Estimates from a network trained on simulations for materials that may not exist (not first-principles results)

ML-r2SCAN+rVV10 gives zinc silicon tin tungsten oxide glass (Zn0.5Si0.21Sn0.16W0.13O1.63) (remark: a learned potential made the glass) a gravimetric density of 5.32 g/cm³. ML-r2SCAN meta-GGA predicts that Ca1 Li4 Ni10 Sc1 Tl2 in P-1 has a compression modulus of 93 GPa. ML-r2SCAN+rVV10 with HSE06 band edges gives a hexagonal Dy(0001)/trigonal HfS2(0001) stack (remark: this method failed a lab check; 4f levels left out) a Schottky barrier height for electrons of 0.23 eV. ML-r2SCAN meta-GGA predicts that Ba7Al2Se9 in F-43m has an isotopically pure average lattice thermal conductivity at 300 K (r2SCAN, BTE) of 0.76 W/m·K. ML-HSE06 hybrid DFT predicts that interstitial H (H_i) in N3 Sc1 W1 in R3c (remark: further charges may be stable) has a transition level ε(+/0) measured from the VBM of 2.49 eV. ML-r2SCAN meta-GGA gives Sb as a dilute alloying solute in manganese in I-43m an impurity solution energy relative to its pure element of -0.29 eV. ML-r2SCAN meta-GGA predicts that lanthanum silicon scandium oxide glass (La0.51Si0.27Sc0.22O1.635) (remark: a learned potential made the glass) has an E_form of -3.47 eV/atom. ML-r2SCAN+rVV10 predicts that monolayer ZrSe2 in contact with Ir(100) has an unrelaxed separation energy per unit area of 1.80 J/m^2. ML-r2SCAN with hybrid band edges predicts that AlGaAs2 with an amorphous Sc2O3 overlayer (remark: a learned potential made the glass; this method failed a lab check) has a conduction band offset ΔEc (positive if lower in AlGaAs2) of 1.23 eV. ML-r2SCAN+rVV10 gives H8 N2 Na1 O4 Si12 in P21/c an electron band mass of 2.06 m_e. ML-r2SCAN+U predicts that BaHf3Cd2Pd3O12 in C2/m (at 300 K) has an isotope-pure lattice thermal conductivity (LTC) of 3.3 W/m·K. ML-r2SCAN+rVV10 predicts that the (332) surface of Au4 In3 Ti3 in Im-3m has an E_surf of 1.29 J/m^2. ML-r2SCAN meta-GGA gives a neutral Cr vacancy in Cr2FeN in P63/mmc (Cr-rich) a defect formation energy of 1.29 eV. ML-r2SCAN meta-GGA gives TlRu deposited on amorphous Al2O3 (remark: a learned potential made the glass; this method failed a lab check) a WF_eff of 3.91 eV. ML-r2SCAN meta-GGA predicts that niobium diantimonide in C2/m (remark: without LO-TO splitting) has a top zone-centre optical mode of 246 cm⁻¹. ML-HSE06 hybrid DFT gives the (11-22) surface of Ga3 In1 N4 in P63mc (from the bulk band edges) an ionization potential of 5.98 eV. an ML model of a dielectric-dependent hybrid+SOC gives the La0.5Bi0.5Al0.75Sc0.25O3/AgSbO3 interface, pseudomorphic on K0.5Ag0.5Ta0.75Sb0.25O3(001) (remark: this method failed a lab check) a conduction band offset ΔEc (positive if lower in La0.5Bi0.5Al0.75Sc0.25O3) of -2.89 eV. ML-HSE06+SOC predicts that In0.1875Ga0.8125As/In0.125Ga0.875As0.6875P0.3125 on GaAs(110) (remark: this method failed a lab check) has a conduction band offset ΔEc (positive if lower in In0.1875Ga0.8125As) of 0.17 eV. ML-r2SCAN+rVV10 gives Hf(0001) deposited on HfC(110) (remark: this method failed a lab check) a reversible work per unit area to separate the interface into two free surfaces of 5.02 J/m^2. ML-HSE06+SOC gives the SiGe (Ge fraction 0.28125)/SiGe (Ge fraction 0.3125) interface, pseudomorphic on Ge(001) (remark: this method failed a lab check) a conduction band offset ΔEc (positive if lower in Si0.71875Ge0.28125) of 0.03 eV. ML-r2SCAN meta-GGA predicts that the (011) surface of As2 Co1 Fe1 in P21 has an E_surf of 0.98 J/m^2. ML-r2SCAN meta-GGA predicts that the (010) surface of B1 Br1 Hf1 O5 Sr2 in Pbca has an E_surf of 0.60 J/m^2. ML-r2SCAN+rVV10 with HSE06 band edges gives Pmn21 AgCu2PS4(010) on P63mc MgTe(10-10) a valence band offset ΔEv (positive if lower in MgTe) of -0.05 eV. ML-r2SCAN meta-GGA gives Cu3 Y1 Zn1 in I4mm an estimated bandgap energy of 0.00 eV.